Learned estimates of DFT results (not calculations):

Si16Ag3Ru12Au (space group Pm) by ML-r2SCAN -> ε2 at 633 nm 14.4
MgGe2Sn3 (space group Cmmm) by ML-r2SCAN -> ε2 at 633 nm 31.1